Machine-learning estimates, not calculations

With surrogate hybrid DFT (HSE06), we obtain for an Al–O defect pair (Al_W–O_S) in 2H-WS2 [P63/mmc, no. 194] (remark: shallow levels aren't counted) a transition level above valence band (-2/-3) of 1.04 eV.
With ML-estimated hybrid DFT (HSE06), we obtain for a Sc–Zr defect pair (Sc_Mo–Zr_Mo) in molybdenite (MoS2) [P63/mmc, no. 194] (remark: shallow levels aren't counted) a transition level above valence band (-3/-4) of 1.34 eV.
With estimated hybrid DFT (HSE06), we obtain for a Sn–H defect pair (Sn_Zr–H_i) in m-ZrO2 (remark: shallow levels aren't counted) a transition level above valence band (+1/-1) of 3.82 eV.
Calculations on a Cl–O defect pair (Cl_N–O_i) in wurtzite AlN with estimated hybrid DFT (HSE06) (remark: shallow levels aren't counted) yield a transition level above valence band (+2/0) of 1.79 eV.
Calculations on a Ca–Nb defect pair (Ca_Si–Nb_Si) in β-Si3N4 [P63/m, no. 176] with estimated hybrid DFT (HSE06) (remark: shallow levels aren't counted) yield a transition level above valence band (+1/0) of 0.93 eV.
Calculations on a P–vacancy defect pair (P_Hf–V_O) in ordered Hf0.5Zr0.5O2 [Pc, no. 7] (an ordered alloy) with ML-estimated hybrid DFT (HSE06) (remark: shallow levels aren't counted) yield a transition level above valence band (+3/+1) of 3.71 eV.
Calculations on a C–Zn defect pair (C_O–Zn_Si) in low quartz (SiO2) with ML-predicted hybrid DFT (HSE06) (remark: shallow levels aren't counted) yield a transition level above valence band (+2/+1) of 2.67 eV.
With ML-predicted hybrid DFT (HSE06), we obtain for a Sr–Co defect pair (Sr_Hf–Co_i) in monoclinic HfO2 (remark: shallow levels aren't counted) a transition level above valence band (+1/0) of 1.94 eV.
Calculations on a Li–Mg defect pair (Li_Ga–Mg_Ga) in zinc-blende GaAs with ML-predicted hybrid DFT (HSE06) (remark: shallow levels aren't counted) yield a transition level above valence band (0/-1) of 0.1 eV.
Calculations on Ag on Si's site next to interstitial Si in diamond cubic Si [Fd-3m] with ML-hybrid DFT (HSE06) (remark: shallow levels aren't counted) yield a transition level above valence band (0/-1) of 1.04 eV.
With ML-predicted hybrid DFT (HSE06), we obtain for a C–Cl defect pair (C_La–Cl_i) in hexagonal La2O3 (remark: shallow levels aren't counted) a transition level above valence band (+1/0) of 2.26 eV.
Calculations on Mg on C's site next to interstitial Mn in 3C-SiC [F-43m] with estimated hybrid DFT (HSE06) (remark: shallow levels aren't counted) yield a transition level above valence band (+2/+1) of 0.73 eV.
Calculations on a S–Zn defect pair (S_O–Zn_In) in bixbyite In2O3 with ML-predicted hybrid DFT (HSE06) (remark: shallow levels aren't counted) yield a transition level above valence band (+3/+1) of 1.42 eV.
With ML-predicted hybrid DFT (HSE06), we obtain for a Cd–Fe defect pair (Cd_Ga–Fe_i) in wurtzite GaN (remark: shallow levels aren't counted) a transition level above valence band (+1/0) of 1.49 eV.